Figure 3. Structure of Tl$_{0.98}$Cs$_{0.02}$Br, whose ML-estimated band gap is 2.47 electronvolts.